Calculated results with some random noise added

| formula | space group | case | functional | remark | result |
|---|---|---|---|---|---|
| theta-Al2O3 | - | N_O-V_Al complex | approximate HSE06 | N_O–v_Al(+2) can rearrange into a lower defect; N_O–v_Al can rearrange into a lower defect | thermodynamic +3/+2 level above the valence band 1.64 eV |
| wurtzite GaN | - | extra N atom between lattice sites adjacent to Ge occupying one Ga site | approximate HSE06 | - | pair binding energy (Ge_Ga(+1) + N_i(-1) → Ge_Ga–N_i(0)) 0.91 eV |
| fcc Rh | - | Zn_Rh with a neighbouring V_Rh | approximate r2SCAN | - | migration barrier (in all three dimensions) 2.05 eV |
| tetragonal SrTiO3 | - | Na_Sr-H_i pair | approximate HSE06 | sensitive to the host's soft mode; the perfect host can distort, which the reference lacks | binding energy of the 0 complex 0.33 eV |
| wurtzite ZnO | - | Ag_Zn substitutional defect next to Ga on the Zn sublattice | approximate HSE06 | - | binding energy with pair and constituents neutral 2.03 eV |
| orthorhombic Si2N2O | - | Al on Si's site next to Al on Si's site | approximate HSE06 | - | reaction energy gain for Al_Si(0) + Al_Si(0) → Al_Si–Al_Si(0) 0.43 eV |
| 2H-MoS2 | - | O on S's site next to a vacancy of Mo | approximate HSE06 | - | transition level above valence band (-1/-2) 1.01 eV |
| bixbyite Y2O3 | - | single Zr atom replacing Y adjacent to one O atom in an interstitial position | approximate HSE06 | - | position of the -1/-2 level above the VBM 6.3 eV |
| Ge-I | - | complex of substitutional C on the Ge site and a single N atom replacing Ge at nearest-neighbour separation | approximate HSE06 | - | fixed-charge binding energy (q = 0) 0.37 eV |
| zinc-blende SiGe | F-43m | single O interstitial with As on the Si sublattice as its nearest neighbour, an ordered alloy | approximate HSE06 | As_Si–O_i(+1) can rearrange into a lower defect | energy lowering upon pairing, As_Si(+1) + O_i(0) → As_Si–O_i(+1) 0.05 eV |
| 3C-SiC | - | B replacing a C atom | approximate HSE06 | - | transition level for 0/-1 relative to the VBM 0.74 eV |
| beta-Si3N4 | P63/m | Al-on-Si substitution and Ge occupying one Si site on neighbouring sites | approximate HSE06 | - | binding energy (positive if they attract) (between neutral defects) -0.45 eV |
| rutile GeO2 | - | substitutional arsenic on the germanium sublattice next to a V_Ge vacancy | approximate HSE06 | As_Ge–v_Ge(+1) can rearrange into a lower defect; the host may rearrange around As_Ge–v_Ge(+1); As_Ge–v_Ge can rearrange into a lower defect; v_Ge(0) can rearrange into a lower defect; the host may rearrange around v_Ge(0); v_Ge can rearrange into a lower defect | reaction energy gain for As_Ge(+1) + v_Ge(0) → As_Ge–v_Ge(+1) 0.84 eV |
| monoclinic HfO2 | - | first-neighbour pair formed by the Ta-on-Hf substitution and the Al-on-Hf substitution | approximate HSE06 | - | reaction energy gain for Al_Hf(-1) + Ta_Hf(0) → Al_Hf–Ta_Hf(-1) 0.14 eV |
| rock-salt MgO | - | Li atom occupying a Mg site | approximate HSE06 | - | E_C − ε(0/-1) 6.01 eV |
| wurtzite AlN | - | O_N substitutional defect directly beside a vacant Al site | approximate HSE06 | v_Al can rearrange into a lower defect | binding energy (positive if they attract) (O_N(+1) + v_Al(0) → O_N–v_Al(+1)) 1.37 eV |
| BAs | - | interstitially diffusing Be with charge +2, zinc-blende | approximate HSE06 | - | long-range migration barrier (in all three dimensions) 1.46 eV |
| hexagonal La2O3 | - | first-neighbour pair formed by an empty O lattice site and Si on the La sublattice | approximate HSE06 | - | binding energy of the complex formed via Si_La(+1) + v_O(+1) → Si_La–v_O(+2) -0.04 eV |
| beta-Ga2O3 | C2/m | complex of Al substituting for Ga and an extra, interstitial O atom | approximate HSE06 | the host may rearrange around Al_Ga–O_i(+2) | +2/+1 charge-state transition energy above the VBM 0.39 eV |
| CuAu-I ordered InGaAs2 | P-4m2 | single Be atom replacing Ga adjacent to the Be_Ga substitutional defect, an ordered alloy | approximate HSE06 | Be_Ga–Be_Ga(-2) can rearrange into a lower defect | neutral binding energy -0.53 eV |
| bixbyite In2O3 | Ia-3 | empty In lattice site in the first coordination shell of substitutional Ga on the In site | approximate HSE06 | Ga_In–v_In(+2) can rearrange into a lower defect; the host may rearrange around Ga_In–v_In(+2); v_In(+2) can rearrange into a lower defect; the host may rearrange around v_In(+2) | binding energy for E_F pinned at the host's own trapped hole's level 0.3 eV |
| BeO | - | Au atom at an interstitial site with charge +1, wurtzite | approximate r2SCAN | - | migration energy (within the (0 0 1) plane) 1.31 eV |
| rutile SnO2 | - | first-neighbour pair formed by the Zn_Sn substitutional defect and the Zn-on-Sn substitution | approximate HSE06 | Zn_Sn–Zn_Sn(-4) may not be converged | binding energy (positive if they attract) (Zn_Sn(-2) + Zn_Sn(-2) → Zn_Sn–Zn_Sn(-4)) -1.45 eV |
| Sc2O3 | Ia-3 | Zn atom at an interstitial site, q = 0, bixbyite | approximate r2SCAN | - | activation energy for migration (in all three dimensions) 1.13 eV |
| diamond cubic Si | Fd-3m | substitutional sulfur on the silicon sublattice paired with selenium at a silicon site | approximate HSE06 | - | energy released by the reaction S_Si(+1) + Se_Si(+1) → S_Si–Se_Si(+2) 2.31 eV |
| HfZrO4 | Pc | La_Hf-Si_Hf complex, an ordered alloy | approximate HSE06 | the host may rearrange around La_Hf–Si_Hf(+1) | +1/0 level relative to the VBM 1.09 eV |
| CaF2 | Fm-3m | migration of interstitial Zr, fluorite-type, charge +2, unpaired electrons: 2 | approximate r2SCAN | r2SCAN's barrier changed by -0.58 eV from the smaller supercell to the larger, so it may not be converged in the cell's size; The lowest form's or the saddle's largest moves, in the smaller cell and then in HSE06, add up to over 0.8 Å, so HSE06's value is less sure | migration barrier (in all three dimensions) 2.83 eV |
| baddeleyite (ZrO2) | - | substitutional Ti on the Zr site with a single C atom replacing O as its nearest neighbour | approximate HSE06 | some electrons of C_O–Ti_Zr(-3) may be the host's own | energy of the -2/-3 transition above the valence band top 4.75 eV |
| BN | - | +1 state of H in interstitial configuration, hexagonal | approximate r2SCAN | - | kinetic barrier to long-range diffusion (within the (0 0 1) plane) 0.18 eV |
| zircon, ZrSiO4 | - | complex of F at an O site and Y replacing a Zr atom | approximate HSE06 | the host may rearrange around F_O–Y_Zr(-2); the host may rearrange around F_O(-1) | binding energy evaluated at the host's own trapped electron's level -0.1 eV |
| TiO2 | - | +3 state of mobile interstitial Au, rutile | approximate HSE06 | The test that the top is a first-order saddle didn't settle | energy barrier for diffusion (excluding formation) (along [0 0 1]) 1.21 eV |
| sphalerite (ZnS) | - | 1NN complex of the S vacancy with a vacant S site | approximate HSE06 | - | charge transition level (+4/+2) below the conduction band minimum 2.81 eV |